To the reader: each result here is what a machine-learned model estimates the named functional would give, not a calculation or measurement. Some random noise has been added.

[ML-r²SCAN+rVV10] The separation energy per unit area (after relaxation, impurity kept on the side that minimizes the energy) for HfO₂(111) (baddeleyite structure) covered first with 1.0e15 atoms/cm² of C and then with Ag(111) (remark: this method failed a lab check: a work of adhesion's change between two substrates) is 0.6 J m-2.
In this work, the segregation energy per dopant atom for the Al₂Hf₂O₇/Si(100) heterointerface hosting an interstitial Cu atom (remark: an idealized interface; a learned potential made the glass) at the ML-r²SCAN level is 0.2 eV.
The value we adopt for the ML-r²SCAN+rVV10 relaxed work of separation of the Ni(111)/AlN(101̄0) (wurtzite structure) interface after the addition of 8.9 atoms of H per square nanometre (remark: this method failed its lab check) is 1.6 J m-2.
The ML-r²SCAN+rVV10 result for the interfacial work of separation of TiAl(101) deposited over F at an areal density of 5.6 nm^-2 on HfO₂(101) (tetragonal zirconia structure) (remark: this method failed a lab check: a work of adhesion's change between two substrates) is 1.1 J m-2.
Modelling the CuPd(110)/HfO₂(101) (tetragonal zirconia structure) interface after the addition of S impurities at 1.3e15 cm⁻² (remark: this method failed a lab check: a work of adhesion's change between two substrates) with ML-r²SCAN+rVV10, one finds that the relaxed work of separation is about 0.7 J m-2.
For the work of adhesion (energy per area to part the interface into relaxed surfaces, leaving the impurity where the energy is lower) of Ir(111) on ZnAl₂O₄(001) (spinel structure) with 3/4 ML of S trapped beneath the film (remark: this method failed a lab check: a work of adhesion's change between two substrates), ML-r²SCAN+rVV10 yields 0.5 J m-2.
The binding energy (positive if they attract) (between neutral defects) that ML-HSE assigns to the (Sb_O–W_i) defect complex in cubic Y2O3 (Ia-3, #206) is about 3.0 eV.
Using ML-r²SCAN+rVV10, we find that the relaxed adhesion energy (work per area to split the interface, minimized over which surface keeps the impurity) for an interface holding Cl at 0.25 monolayer coverage between Ni(111) and ZrO₂(111) (baddeleyite structure) (remark: this method failed a lab check: a work of adhesion's change between two substrates) is 0.42 J m-2.
The entry for VN(110) (rock salt structure) coated with Ga(010), with 13.5 atoms/nm² of P at the boundary (remark: not checked against measurements) records the ML-r²SCAN work of separation (relaxed separated slabs minus the joined interface, per unit area, with the impurity on its preferred side) as 0.6 J m-2.
